# Output of a DFT surrogate for known or invented materials (not simulated directly)

## La2SiAt2 (space group P-3m1)
ML-r²SCAN+rVV10 results
hole mass: 1.3 m_e